Estimated by a model fitted to DFT

## CdTe, Ru in interstitial configuration in charge state 0, zinc-blende
surrogate r2SCAN results
activation energy for migration: 0.75 eV